Machine-learning estimates (not simulated directly):

ML-HSE run on (10-1) TiOsO₃ surface [#15], from the bulk band edges finished: ionization energy = 5.3 eV
ML-r²SCAN run on Na₂VTaSe₄ [#15] finished: clamped-ion permittivity ε_∞ computed with the r2SCAN functional = 10